Neural-network predictions (not simulated directly)

At the ML-r2SCAN+rVV10 level, Fm-3m AgCl (100) grown on P2_13 ZrOS (100) (remark: this method failed a lab check) shows a work of separation W_sep of 1.4 J/m². According to ML-r2SCAN, the (102) facet of FeGe6Al3 [P2_1/m] has a surface energy of 0.9 J/m². According to ML-r2SCAN and HSE06, SrWTeO6 [P-31c] has a static k value of 25. According to ML-r2SCAN+rVV10, a-TeO2-TiO2-GeO2-La2O3 (molar ratio 84.8:9.1:5.1:1) (remark: a learned potential made the glass) has a formation energy per atom (E_form) of -1.4 eV per atom. At the ML-HSE06 level, K2La2O(BO3)2 [P21/c] shows a predicted energy band gap of 5.8 eV. At the ML-HSE06 level, Sc3Te4 [Pm-3m] shows a predicted energy band gap of 0.0 eV. According to ML-HSE06+SOC, Si/AlSb0.25As0.75 (substrate: InP(001)) (remark: this method failed a lab check) has a valence band offset Ev(Si) − Ev(AlAs0.75Sb0.25) of 0.2 eV. At the ML-HSE06 level, BaDyBS4 [C2/m] shows an optical dielectric constant of 4.9. According to ML-r2SCAN+rVV10 with HSE06 band edges, the R-3m LaCuO2 (01-12)/Fm-3m RbBr (100) heterojunction has a valence band offset Ev(LaCuO2) − Ev(RbBr) of 1.5 eV. According to ML-r2SCAN+rVV10, averaged at 300 K, Sb3AsO6 [Pc] has a direction-averaged hole mass of 2.8 m_0. At the ML-r2SCAN with HSE06's shift level, a-ZrO2–TeO2–Al2O3–TiO2 (53.2 mol% ZrO2, 28.7 mol% TeO2, 6.4 mol% Al2O3, 11.7 mol% TiO2) (remark: a learned potential made the glass; this method failed a lab check) shows a predicted optical gap E_opt from Tauc extrapolation of 4.0 eV. At the ML-r2SCAN level, the (100) facet of CoNi3Be5 [Cmmm] shows a work function φ of 5.0 eV.